Learned estimates of DFT results:

Calculations on monoclinic Ga4Zn7Sc3 (space group No. 12) with ML-DFT-r2SCAN yield an E_form of -0.4 eV per atom. Calculations on a (110) slab of monoclinic La5GeSe5 (space group No. 12) with ML-DFT-r2SCAN yield an adsorption energy E_ads of S at the r2SCAN level of -1.9 eV. Calculations on the (101) surface of CrAs (space group Pnma) with ML-DFT-r2SCAN yield an E_vac − E_F of 4.9 eV. Calculations on rhombohedral Au6Sc8Li (space group No. 148) with ML-DFT-r2SCAN yield a bulk modulus B of 88 GPa.